Machine-learning estimates, not calculations

ML-r2SCAN+rVV10 predicts that Fm-3m GdSb(100) on P4/mbm KAlF4(001) (remark: this method failed a lab check: work of separation) has a work of separation per unit area of 0.4 J/m2.
ML-r2SCAN+rVV10 gives P21/c MoO2(010) on P6222 NbSi2(0001) a work of separation per unit area of 2.2 J/m2.
ML-r2SCAN+rVV10 predicts that the Rb2Se(111)/SrTiO3(110) interface has a work of separation per unit area of 0.3 J/m2.
ML-r2SCAN+rVV10 predicts that Pnnm CuSe2(101) on P42/mnm MnO2(100) (remark: this method failed a lab check: work of separation) has a work of separation per unit area of 0.7 J/m2.
ML-r2SCAN+rVV10 predicts that the NdSe2(100)/cubic SrZrO3(100) interface has a work of separation per unit area of 1.1 J/m2.
ML-r2SCAN+rVV10 predicts that the MoP(0001)/MnPt(001) interface has a work of separation per unit area of 4.5 J/m2.
ML-r2SCAN+rVV10 predicts that Cmcm YGe3(001) on P63/mmc Re(10-10) has a work of separation per unit area of 3.3 J/m2.
ML-r2SCAN+rVV10 gives the Nb5Se4(100)/ScAlN2(010) [wurtzite (10-10)] interface (remark: this method failed a lab check: work of separation) a work of separation per unit area of 1.1 J/m2.